Output of a DFT surrogate:

formula & method & remark & work of separation [J/m²] \\
\hline
C2/m Hf2Te(001) on F-43m ScPdSb(100) & ML-r2SCAN+rVV10 & this method failed a lab check & 1.3 \\
cubic Ni$_3$Ge (110)/L12 NbRh$_3$ (100) junction & ML-r2SCAN+rVV10 & this method failed a lab check & 5.0 \\
cubic SrF$_2$ (111)/orthorhombic Ba$_3$P$_4$ (100) junction & ML-r2SCAN+rVV10 & this method failed a lab check & 0.5 \\
hexagonal MoSe$_2$ (0001)/orthorhombic GeS (001) junction & ML-r2SCAN+rVV10 & this method failed a lab check & 0.3 \\
hexagonal Hf (10-10)/orthorhombic Sc$_2$S$_3$ (001) junction & ML-r2SCAN+rVV10 & this method failed a lab check & 2.1 \\
zinc-blende AlSb (110)/rhombohedral BaTiF$_6$ (11-20) junction & ML-r2SCAN+rVV10 & this method failed a lab check & 0.4 \\
Fm-3m Al(100) on Pa-3 FeS2(100) & ML-r2SCAN+rVV10 & this method failed a lab check & 1.6 \\
orthorhombic W$_2$C (010)/CuAl2-type FeSn$_2$ (110) junction & ML-r2SCAN+rVV10 & this method failed a lab check & 3.4 \\
cubic Fe (111)/tetragonal TiAl (101) junction & ML-r2SCAN+rVV10 & this method failed a lab check & 3.8 \\
monoclinic Ni$_3$Sn$_4$ (001)/cubic RuAl (100) junction & ML-r2SCAN+rVV10 & this method failed a lab check & 4.4 \\
P63/mmc AuSn(10-10) on P4/mmm MnIr(112) & ML-r2SCAN+rVV10 & this method failed a lab check & 2.9 \\
hexagonal Nb$_4$AlC$_3$ (0001)/tetragonal Sn (100) junction & ML-r2SCAN+rVV10 & this method failed a lab check & 3.1 \\
R-3m LaSb5O12(10-14) on P41212 MgAs4(100) & ML-r2SCAN+rVV10 & this method failed a lab check & 1.1 \\
monoclinic As$_2$Te$_3$ (001)/γ′-Cu$_3$Al (001) junction & ML-r2SCAN+rVV10 & this method failed a lab check & 1.2 \\
hexagonal MoS$_2$ (0001)/hexagonal K$_3$Bi (0001) junction & ML-r2SCAN+rVV10 & this method failed a lab check & 0.4 \\
cubic HfPdSn (110)/orthorhombic CaTiO$_3$ (001) junction & ML-r2SCAN+rVV10 & this method failed a lab check & 2.0 \\
I4/mcm AgAuF4(100) on Fm-3m PbTe(100) & ML-r2SCAN+rVV10 & this method failed a lab check & 0.8 \\
trigonal Cs$_2$PtC$_2$ (10-10)/rhombohedral MgCN$_2$ (01-12) junction, coincidence cell 2 & ML-r2SCAN+rVV10 & this method failed a lab check & 0.2 \\
hexagonal Y$_5$Ge$_3$ (0001)/AlB2-type YSi$_2$ (10-10) junction & ML-r2SCAN+rVV10 & this method failed a lab check & 2.4 \\
tetragonal Mo$_5$Ge$_3$ (100)/monoclinic ScTaO$_4$ (010) junction & ML-r2SCAN+rVV10 & this method failed a lab check & 1.3 \\
Pnma Sb2Se3(101) on Fm-3m MgSe(100) & ML-r2SCAN+rVV10 & this method failed a lab check & 0.2 \\
Heusler Co$_2$MnGe (111)/tetragonal LuVO$_4$ (100) junction & ML-r2SCAN+rVV10 & this method failed a lab check & 1.5 \\
Fm-3m PbF2(111) on I4/mmm Th2N2Te(101) & ML-r2SCAN+rVV10 & this method failed a lab check & 1.0 \\
rhombohedral CsGeI$_3$ (11-20)/cubic Ge (110) junction & ML-r2SCAN+rVV10 & this method failed a lab check & 0.5 \\
orthorhombic SrNbO$_3$ (100)/tetragonal InGaAs$_2$ (001) [zincblende (100)] junction & ML-r2SCAN+rVV10 & this method failed a lab check & 1.3 \\
tetragonal CoPt (101)/cubic TaN (100) junction, coincidence cell 2 & ML-r2SCAN+rVV10 & this method failed a lab check & 3.2 \\
I-42d CuAlS2(101) on P4/nmm LaOF(001) & ML-r2SCAN+rVV10 & this method failed a lab check & 1.1 \\
P63/mmc CuAlO2(11-20) on P41212 TeO2(110) & ML-r2SCAN+rVV10 & this method failed a lab check & 1.1 \\
cubic HfN (100)/tetragonal ZnF$_2$ (110) junction & ML-r2SCAN+rVV10 & this method failed a lab check & 1.7 \\
hexagonal Ta$_2$GaC (0001)/half-Heusler HoNiSb (110) junction & ML-r2SCAN+rVV10 & this method failed a lab check & 3.3 \\
cubic ScAuSn (110)/cubic CdTe (110) junction, coincidence cell 2 & ML-r2SCAN+rVV10 & this method failed a lab check & 1.6 \\
orthorhombic SnS (100)/X$_1$-La$_2$SiO$_5$ (010) junction & ML-r2SCAN+rVV10 & this method failed a lab check & 0.5 \\